PbLiRb2Br5 (space group Cmc21) was studied in ML-r2SCAN+rVV10, where its effective mass of electrons equals 0.90 m₀.

Within ML-r²SCAN, the (13-3) surface plane of C16H11NOS (space group Cc) is found to have an E_ads(H) from r2SCAN of 0.18 eV.

amorphous 46.4B2O3–33.6SiO2–13.6Y2O3–6.4ZnO (mol%) was studied in ML-r2SCAN with HSE06's shift (remark: a learned potential made the glass; this method failed a lab check), where its estimated band gap energy by the Tauc method equals 6.71 eV.

Within an ML model of a learned potential, amorphous 55SiO2–29MgO–16TiO2 (mol%) is found to have a density (d) of 2.63 g cm⁻³.

cadmium indium selenide (space group I-4) (temperature: 300) was studied in ML-r2SCAN+rVV10, where its Tr(κL)/3 of the isotopically pure material at 300 K (BTE, r2SCAN functional) equals 3.8 W/m-K.

Os4RuFe3 (space group Amm2) was studied in ML-r²SCAN, where its estimated Eg equals 0.00 eV.

the interface of In0.9375Ga0.0625As0.875Sb0.125 with Al0.125Ga0.875As0.0625Sb0.9375 on a (110) GaSb substrate was studied in ML-HSE06 with spin–orbit coupling (remark: this method failed a lab check), where its VBO (first layer relative to the second layer) equals -0.40 eV.

Within ML-r2SCAN+rVV10, UC5O6N2H2 (space group C2/c) is found to have a shear modulus of 13.2 GPa.

The (112) surface of AlCu7 (space group I4/mmm) was studied in ML-r²SCAN, where its work function φ equals 4.79 eV.

amorphous 75.7TiO2–13Ta2O5–11.3SiO2 (mol%) was studied in ML-r2SCAN+rVV10 (remark: a learned potential made the glass), where its mass per unit volume equals 4.82 g cm⁻³.

Within ML-r2SCAN+rVV10 with HSE06 band edges, CuAu(001) [P4/mmm] on CaAl4O7(11-1) [C2/c] (remark: this method failed a lab check) is found to have an Ec − EF at the interface of 2.13 eV.

the Sb2Se2Te bilayer was studied in ML-r2SCAN+rVV10 (remark: this method failed a lab check), where its reversible work of separation per unit interface area equals 0.310 J m⁻².

an Au(110) [Fm-3m]/Na2Se(110) [Fm-3m] stack was studied in ML-r2SCAN+rVV10 (remark: this method failed a lab check), where its work of separation (WoS) equals 0.99 J m⁻².

Ca7CdSn8Te16 (space group Pm) was studied in ML-r2SCAN, quasi-harmonic to first order, where its αV/3 at 300 K (r2SCAN) equals 15.8 10⁻⁶/K.

Within ML-r2SCAN with hybrid band edges, the interface between a-Pt0.7Ge0.3O2 and GaN (remark: a learned potential made the glass; this method failed a lab check) is found to have a conduction band offset (insulator relative to the semiconductor) of 0.87 eV.

Rh16V6Ge7 (space group Fm-3m) was studied in ML-r²SCAN, where its estimated Eg equals 0.00 eV.

the a-HfO2–crystalline NiW interface was studied in ML-r²SCAN (remark: a learned potential made the glass; this method failed a lab check), where its effective work function (EWF) equals 4.17 eV.

amorphous Zn58W27Mg15 oxide was studied in ML-r²SCAN (remark: a learned potential made the glass), where its static dielectric constant ε0 equals 12.6.

V_O^{×} in Sn3Ni2O8 (space group C2/m) (at the O-rich extreme) was studied in ML-r2SCAN+U, where its E_f equals 4.04 eV.

Within ML-r²SCAN, HgSrAs3 (space group Amm2) is found to have a shear modulus of 18.3 GPa.

Within ML-r²SCAN, the (12-32) surface of Rb2BaPu3O12 (space group R-3m) is found to have a surface energy per unit area of 0.39 J m⁻².

KW7N12 (space group P-31m) was studied in ML-BEEF-vdW, where its formation enthalpy equals -0.32 eV atom⁻¹.

The (10-14) surface plane of PdBa3NaO6 (space group R-3c) was studied in ML-r²SCAN, where its work function φ equals 3.66 eV.

Within ML-r2SCAN+rVV10 with HSE06 band edges, TaAs2(20-1) [C2/m] on As2Se3(010) [P21/c] (remark: this method failed a lab check) is found to have an Ec − EF at the interface of 1.07 eV.

Within ML-HSE06, on the structure from r2SCAN, Pb4Sn2Sb2O13 (space group Imm2) is found to have a HSE06 electronic dielectric constant of 4.80.

V_Ga^{×} in ordered Ga0.25Al0.75Sb (space group P-43m) (at the Ga-rich extreme) was studied in ML-r2SCAN+rVV10, where its E_f equals 2.85 eV.

Within ML-r2SCAN with HSE06 band edges, the Zr2Co/diamond(100) metal-semiconductor junction (remark: this method failed a lab check) is found to have an Ec − EF at the interface of 4.08 eV.

The (20-1) surface of SrRhGa11 (space group C2/m) was studied in ML-r²SCAN, where its work function φ equals 3.96 eV.

Within an ML model of a dielectric-dependent hybrid with spin–orbit coupling, the interface of KNb0.5Sb0.5O3 with BiGa0.5In0.5O3 on a (001) LaScO3 substrate (remark: this method failed a lab check) is found to have a CBO (second layer relative to the first layer) of 0.20 eV.

Within ML-r2SCAN+rVV10, a Li(100) [Im-3m]/Te4O9(0001) [R-3] stack (remark: this method failed a lab check) is found to have a work of separation (WoS) of 3.48 J m⁻².

C10Ag5ClO3 (space group P-1) was studied in ML-HSE06, where its estimated Eg equals 1.53 eV.

Within ML-r2SCAN with HSE06 band edges, Al on Be's site in Be2C (space group Fm-3m) (remark: further charges may be stable) is found to have a (1+/0) CTL above the VBM of 1.87 eV.